Machine-learning estimates, not calculations

hexagonal Be(0001) on hexagonal Ti(10-11) | ML-estimated r2SCAN+rVV10 | work of separation per unit area 4 J/m²